Rough figures, taken from calculations and perturbed at random

{"compound": "bixbyite In2O3", "system": "interstitial vanadium diffusion, charge state +5", "method": "approximate HSE06 hybrid DFT", "migration energy (E_m) for three-dimensional transport [eV]": 1.31}
{"compound": "Si-I", "system": "defect pair of a substitutional germanium impurity and a substitutional tellurium impurity", "method": "approximate HSE06 hybrid DFT", "complex binding energy (energy cost of separating the pair) for neutral defects [eV]": -0.2}
{"compound": "zinc-blende CdTe", "space_group": "F-43m", "system": "In on Cd's site next to a vacancy of Te", "method": "approximate HSE06 hybrid DFT", "transition level (−/+) above E_v [eV]": 0.6}
{"compound": "4H-SiC", "space_group": "P63mc", "system": "F on C's site next to a vacancy of Si", "method": "approximate HSE06 hybrid DFT", "remark": "v_Si can rearrange into a lower defect", "complex binding energy (energy cost of separating the pair) for F_C• + Vac_Si′′ → (F_C–Vac_Si)′ [eV]": 4.11}
{"compound": "B4 ZnO", "system": "defect pair of indium incorporated on the zinc sublattice and magnesium incorporated on the zinc sublattice", "method": "approximate HSE06 hybrid DFT", "complex binding energy (energy cost of separating the pair) for Fermi energy at the valence band edge [eV]": 0.05}
{"compound": "monoclinic HfO2", "space_group": "P21/c, monoclinic", "system": "defect pair of tin incorporated on the hafnium sublattice and an interstitial nitrogen atom", "method": "approximate HSE06 hybrid DFT", "remark": "N_i can rearrange into a lower defect", "complex binding energy (energy cost of separating the pair) for Sn_Hf× + N_i••• → (Sn_Hf–N_i)••• [eV]": 0.19}
{"compound": "zinc-blende SiGe", "space_group": "F-43m", "system": "interstitial O next to interstitial O, an ordered alloy", "method": "approximate HSE06 hybrid DFT", "complex binding energy (energy cost of separating the pair) for O_i× + O_i× → (O_i–O_i)× [eV]": 0.28}
{"compound": "GeO2", "space_group": "P42/mnm", "system": "Cl migration by the vacancy mechanism, rutile, on O's site, paired with a vacancy of O, charge +1", "method": "approximate r2SCAN meta-GGA", "migration energy (E_m) for three-dimensional transport [eV]": 4.05}
{"compound": "α-quartz SiO2", "space_group": "P3221, trigonal", "system": "defect pair of sulfur incorporated on the oxygen sublattice and tin incorporated on the silicon sublattice", "method": "approximate HSE06 hybrid DFT", "remark": "the host may rearrange around S_O–Sn_Si(-1)", "complex binding energy (energy cost of separating the pair) for S_O× + Sn_Si′ → (S_O–Sn_Si)′ [eV]": 1.3}
{"compound": "fluorite-type CaF2", "system": "H_i diffusion, charge state -1", "method": "approximate HSE06 hybrid DFT", "migration energy (E_m) for three-dimensional transport [eV]": 1.33}
{"compound": "diamond-cubic Ge", "space_group": "Fd-3m, cubic", "system": "defect pair of a substitutional silicon impurity and an interstitial lithium atom", "method": "approximate HSE06 hybrid DFT", "complex binding energy (energy cost of separating the pair) for Fermi energy at the valence band edge [eV]": 0.26}
{"compound": "sinoite (Si2N2O)", "system": "nitrogen antisite on the oxygen site", "method": "approximate HSE06 hybrid DFT", "donor level (0/+) above E_v [eV]": 0.51}
{"compound": "wurtzite GaN", "space_group": "P63mc", "system": "Li on Ga's site next to Si on Ga's site", "method": "approximate HSE06 hybrid DFT", "complex binding energy (energy cost of separating the pair) for Li_Ga× + Si_Ga• → (Li_Ga–Si_Ga)• [eV]": 0.21}
{"compound": "zinc-blende AlAs", "system": "Ti_i diffusion, charge state +1, unpaired electrons: 3", "method": "approximate HSE06 hybrid DFT", "migration energy (E_m) for three-dimensional transport [eV]": 2.24}
{"compound": "Y2O3", "space_group": "Ia-3", "system": "S migration by the interstitial mechanism, bixbyite, charge -2", "method": "approximate HSE06 hybrid DFT", "remark": "In r2SCAN a form with the displaced host atom further from the guest, or the host further rearranged, lies up to 1.1 eV below the lowest compact form", "migration energy (E_m) for three-dimensional transport [eV]": 1.21}
{"compound": "β-Ga2O3", "system": "defect pair of tin incorporated on the gallium sublattice and tin incorporated on the gallium sublattice", "method": "approximate HSE06 hybrid DFT", "complex binding energy (energy cost of separating the pair) for Sn_Ga• + Sn_Ga• → (Sn_Ga–Sn_Ga)•• [eV]": -0.39}
{"compound": "wurtzite AlN", "space_group": "P63mc", "system": "Be on Al's site next to a vacancy of Al", "method": "approximate HSE06 hybrid DFT", "remark": "Be_Al–v_Al(+2) can rearrange into a lower defect; the host may rearrange around Be_Al–v_Al(+2); Be_Al–v_Al can rearrange into a lower defect; v_Al can rearrange into a lower defect", "complex binding energy (energy cost of separating the pair) for Be_Al× + Vac_Al• + h⁺ → (Be_Al–Vac_Al)•• [eV]": 1.79}
{"compound": "zinc-blende ZnSe", "system": "Cr_i diffusion, charge state +2, unpaired electrons: 4", "method": "approximate r2SCAN meta-GGA", "migration energy (E_m) for three-dimensional transport [eV]": 0.99}
{"compound": "molybdenite (MoS2)", "space_group": "P63/mmc, hexagonal", "system": "defect pair of nitrogen incorporated on the sulfur sublattice and selenium incorporated on the sulfur sublattice", "method": "approximate HSE06 hybrid DFT", "complex binding energy (energy cost of separating the pair) for neutral defects [eV]": -0.15}
{"compound": "2H-WSe2", "space_group": "P63/mmc, hexagonal", "system": "defect pair of molybdenum incorporated on the tungsten sublattice and a selenium vacancy defect", "method": "approximate HSE06 hybrid DFT", "complex binding energy (energy cost of separating the pair) for neutral defects [eV]": -0.09}
{"compound": "wurtzite BeO", "space_group": "P63mc", "system": "interstitial H next to interstitial H", "method": "approximate HSE06 hybrid DFT", "complex binding energy (energy cost of separating the pair) for Fermi energy at the valence band edge [eV]": -0.85}
{"compound": "periclase (MgO)", "system": "defect pair of sodium incorporated on the magnesium sublattice and an interstitial hydrogen atom", "method": "approximate HSE06 hybrid DFT", "complex binding energy (energy cost of separating the pair) for neutral defects [eV]": 6.22}
{"compound": "baddeleyite (ZrO2)", "system": "defect pair of magnesium incorporated on the zirconium sublattice and titanium incorporated on the zirconium sublattice", "method": "approximate HSE06 hybrid DFT", "triple acceptor level (3−/2−) above E_v [eV]": 4.38}
{"compound": "cubic GaSb", "system": "defect pair of beryllium incorporated on the gallium sublattice and tellurium incorporated on the antimony sublattice", "method": "approximate HSE06 hybrid DFT", "complex binding energy (energy cost of separating the pair) for neutral defects [eV]": 0.99}